Machine-learning estimates (not simulated directly):

When C₁₂H₉ClHf₂O₄S (space group Cc, No. 9) is calculated with ML-r2SCAN+rVV10 shifted to the HSE06 gap, the direct-transition absorption coefficient α(589 nm) is 0.0 per μm.

When As4 Ga6 Ge1 Se4 Te1 (space group P1, No. 1) is calculated with ML-r2SCAN shifted to the HSE06 gap, the direct-transition absorption coefficient α(589 nm) is 4.1 per μm.

When Cd1 H20 N8 O12 Te28 (space group C2, No. 5) is calculated with ML-r2SCAN+rVV10 shifted to the HSE06 gap, the direct-transition absorption coefficient α(589 nm) is 9.1 per μm.

When O8 Tc1 Y3 (space group Cmcm, No. 63) is calculated with ML-r2SCAN shifted to the HSE06 gap, the direct-transition absorption coefficient α(589 nm) is 0.4 per μm.